Estimates, from a fitted model

For each compound: ML-estimated highest optical mode frequency [meV]; ML-estimated volume per atom [Å³ per atom]
Hf3SbO8 97.3 11.54
MnScBa₃Se₆ 31.7 28.3
IrYTe₄ 25.0 27.1
Y₀.₇Dy₀.₃TaO₄ 104 12.34
Pr₅Gd₃Se₁₂ 26.6 26.1
WCu₂CoO₆ 103 11.10
TmHCl 119 17.76
Fe₂As₂O₇ 116 12.18
AgHF₂ 190 12.54
Mg₃Sr₄F₁₄ 62.7 13.55
NaTeO₃F 106 13.65
InGdS₃ 41.8 22.1
Zn₂InS₄ 46.9 21.6
ZnGeCBrF₉ 156 16.10
GaMn₃Na₂O₈ 85.1 11.32
VHoPb2O6 109 15.69
Mg2V2S7 61.5 20.7
Cs5CaPb2F15 65.6 20.0
Ba₀.₆Cu₀.₄H₄Pb₂Cl₂O₄ 346 15.34
NiMnFe₂O₆ 83.2 9.81
Cu₂.₈Ni₀.₂N 79.5 12.90
PtRb₂Br₆ 29.5 31.6
TaPrO₄ 101 13.37
Ca₂Fe₀.₄₇Ni₀.₄₈₅Cu₀.₀₁₅Te₀.₉₄O₆ 92.6 11.69
WNi₂MgBa₂O₈ 99.8 12.44
SbH₃ 327 17.59
NiSr₂PO₆ 112 11.40
YCr₃N₄O₁₂ 163 11.91
Mg₀.₉₉Mn₀.₀₁O 52.0 9.31
KNbSi₃O₉ 143 14.20
VCu₃O₃Cl 94.8 13.94
LiH₂O₂ 466 8.59